{"formula": "Hg2GeN4 (001)", "sg": "Pnma", "case": "from the bulk band edges", "xc": "ML-HSE", "IP [eV]": 5.6}
{"formula": "Ti3In2CoAs2O14", "sg": "P1", "xc": "ML-r²SCAN+U", "remark": "without LO-TO splitting", "ω_max(Γ) [cm-1]": 808}
{"formula": "LaAgBi3Sb3 (110)", "sg": "P4mm", "xc": "ML-r²SCAN+rVV10", "WF [eV]": 4.2}
{"formula": "In0.125Al0.125Ga0.75As–AlAs heterointerface on a (001) InP substrate", "xc": "ML-HSE06 + SOC", "remark": "this method failed a lab check", "valence band offset (first layer relative to the second layer) [eV]": 0.5}
{"formula": "Pm-3m HoTl(111)/Ia-3 Dy2O3(110)", "xc": "ML-r²SCAN+rVV10 with HSE06 band edges", "remark": "this method failed a lab check; 4f levels left out", "n-type Schottky barrier height [eV]": 0.8}
{"formula": "Cu2Al5", "sg": "C2/c", "xc": "ML-r²SCAN", "intraband plasma frequency [eV]": 6.1}
{"formula": "Ba0.5Pb0.5TiO3–KNbO3 heterointerface on a (001) PbZr0.25Sn0.75O3 substrate", "xc": "an ML model of a dielectric-dependent hybrid + SOC", "remark": "this method failed a lab check", "valence band offset (first layer relative to the second layer) [eV]": 0.4}
{"formula": "VCu6Sn3Hg3Se8S6 (100)", "sg": "C2", "xc": "ML-r²SCAN+rVV10", "surface energy γ [J m-2]": 0.5}
{"formula": "Hf3Ge2/InAlAs2(001) metal-semiconductor junction", "xc": "ML-r²SCAN", "specific interface energy γi [J m-2]": 0.4}
{"formula": "ZrSn6SeS7 (101)", "sg": "C2/m", "xc": "ML-r²SCAN+rVV10", "surface energy γ [J m-2]": 0.3}
{"formula": "Fm-3m CoSi2(110) covered by Pmn21 Cu3AsS4(110), fit 3", "xc": "ML-r²SCAN+rVV10", "remark": "this method failed a lab check", "W_sep [J m-2]": 1.6}
{"formula": "Tl2Zn3Cl8F6", "sg": "Pna21", "xc": "ML-HSE06+D3", "predicted band gap [eV]": 2.1}
{"formula": "CdLaFeSnO6", "sg": "Pc", "xc": "ML-HSE06, on the structure from r²SCAN+U", "ε_inf": 4.7}
{"formula": "SInI2", "sg": "I-42d", "xc": "ML-HSE06+D3", "predicted band gap [eV]": 2.3}
{"formula": "a-Se0.67Ge0.27Si0.06", "xc": "ML-r²SCAN+D3", "remark": "a learned potential made the glass", "formation energy per atom (ΔEf) [eV/atom]": -0.2}
{"formula": "Yb6V3Ge10C", "sg": "Cmmm", "xc": "ML-r²SCAN, quasi-harmonic to first order", "r²SCAN orientation-averaged coefficient of linear thermal expansion at 300 K [ppm/K]": 12}
{"formula": "Ti4CN3", "sg": "Pm-3m", "xc": "ML-r²SCAN", "remark": "without LO-TO splitting", "ω_max(Γ) [cm-1]": 637}
{"formula": "LaIn4Al", "sg": "F-43m", "xc": "ML-r²SCAN", "formation energy per atom [eV/atom]": -0.3}
{"formula": "ScTi4Cu3", "sg": "R-3m", "xc": "ML-r²SCAN", "modulus of rigidity [GPa]": 45}
{"formula": "Pd9AgBi2", "sg": "P4/mmm", "case": "(103) surface", "xc": "ML-GGA-PBEsol", "surface energy γ [J m-2]": 1.4}
{"formula": "Ho2Sn2O7", "sg": "Fd-3m", "xc": "ML-r²SCAN", "remark": "without LO-TO splitting", "ω_max(Γ) [cm-1]": 757}
{"formula": "ZnCr2Te4", "sg": "Fd-3m", "xc": "ML-HSE", "ε_inf": 11}
{"formula": "NaTaO3–BaSn0.25Ge0.75O3 heterointerface on a (001) BaSn0.25Ge0.75O3 substrate", "xc": "an ML model of a dielectric-dependent hybrid + SOC", "remark": "this method failed a lab check", "conduction band offset (second layer relative to the first layer) [eV]": -2.2}
{"formula": "Sc5Si3/Si(111) metal-semiconductor junction, with Ti segregation", "xc": "ML-r²SCAN with HSE06 band edges", "remark": "this method failed a lab check", "n-type Schottky barrier height [eV]": 0.2}